Machine-learning estimates, not calculations

## NiSi<sub>2</sub>(111) (Fm-3m) grown on CaI<sub>2</sub>(0001) (P-3m1)
ML-r2SCAN+rVV10 results
remark: this method failed a lab check: work of separation
interfacial work of separation: 0.27 J m-2

## Co<sub>2</sub>Si(001) (Pnma) grown on AlNbO<sub>4</sub>(20-1) (C2/m)
ML-r2SCAN+rVV10 results
remark: this method failed a lab check: work of separation
interfacial work of separation: 0.73 J m-2

## Cu<sub>3</sub>Au(100) (Pm-3m) grown on RbH(100) (Fm-3m)
ML-r2SCAN+rVV10 results
remark: this method failed a lab check: work of separation
interfacial work of separation: 0.98 J m-2

## MoO<sub>2</sub>(10-1) (P2<sub>1</sub>/c) grown on Co<sub>3</sub>O<sub>4</sub>(111) (Fd-3m)
ML-r2SCAN+rVV10 results
remark: this method failed a lab check: work of separation
interfacial work of separation: 1.26 J m-2